Output of a DFT surrogate for known or invented materials (not calculations).

Rh6 Ta1 Ti1 (space group P-6m2, No. 187) by ML-DFT-r2SCAN → elastic constant (C33) 495 GPa